Estimates, from a fitted model

# ML-estimated χ [electron volts]; ML-estimated thermal conductivity [W/(m K)]
Cd0.94Hg0.06S, 4.82 5.3
La2AgO2F3, 1.92 2.34
Li₃CeCoP₃, 3.35 3.02
KAg₂As, 2.62 0.91
Mg₂In₂SiTe₂Se₅, 3.87 0.82
Ba₂CaSeS₂, 1.99 2.56
K₀.₆Rb₀.₄Br, 0.79 1.96
Gd₂CoCl₉, 4.72 1.06
H18Hf3I7N9Zn2, 2.58 1.14